README: all listed values are machine-learned estimates of what the stated method would give and should not be cited as calculations or measurements. Some random noise has been added.

Note on substitutional P on the Ge site at the interface of Ge(111) with an overlayer of Yb3Ge5 (remark: an idealized interface): segregation energy per atom (most stable interface position minus a position inside the semiconductor) with surrogate r2SCAN is -1.08 eV.
Density functional theory with surrogate r2SCAN puts the segregation energy for one W atom in an interstitial position at the interface of Y3Si5 on SiGe(110) (remark: an idealized interface) at -2.5 eV.
Within surrogate r2SCAN, the segregation energy (energy change on moving the dopant from inside the semiconductor to its most stable interface site) for the Al-on-Si substitution at the interface of SiGe(110) with an overlayer of RhGe (remark: an idealized interface) comes to -1.1 eV.
In surrogate r2SCAN, the solute segregation energy (energy with the dopant at its preferred interface site less that with it in the semiconductor) associated with In substituting for Ge at the buried interface of GdSi2-covered Ge(001) (remark: an idealized interface) is -0.9 eV.
In surrogate r2SCAN, the interface segregation energy (lowest-energy interface site minus semiconductor bulk site) associated with a substitutional Be atom at the junction of HfN (rock salt) and Si(111) (remark: an idealized interface) is about -1.43 eV.
Modelling Li at an interstitial site where amorphous Zr0.8Sc0.2O1.9 meets Ge(001) (remark: an idealized interface; a learned potential made the glass) with surrogate r2SCAN, one finds that the best-site segregation energy is -2.84 eV.
The surrogate r2SCAN data give the segregation energy per atom (most stable interface position minus a position inside the semiconductor) for an interface between amorphous Al0.6Ti0.4O1.7 and Si(001) containing the Na interstitial (remark: an idealized interface; a learned potential made the glass) as about -3.89 eV.
For a substitutional Mg atom placed at the amorphous Zn0.7Zr0.3O1.3-on-Si(001) interface (remark: an idealized interface; a learned potential made the glass), we find the surrogate r2SCAN interface segregation energy (referenced to the dopant inside the semiconductor, negative if the best interface site attracts it) to be -2.0 eV.
Result for a single C interstitial at the interface of Lu5Si3 on Si(001) (remark: an idealized interface), surrogate r2SCAN level, interface segregation energy: -2.55 eV.
The entry for an extra Mo atom between lattice sites sitting between the Sb (arsenic type) film and the SiGe(001) surface (remark: an idealized interface) records the surrogate r2SCAN segregation energy (energy change on moving the dopant from inside the semiconductor to its most stable interface site) as about -1.57 eV.
Next is the Co_i defect in the interfacial region of Re/Si(001) (remark: an idealized interface), where surrogate r2SCAN puts the interface segregation energy (referenced to the dopant inside the semiconductor, negative if the best interface site attracts it) at about -2.7 eV.
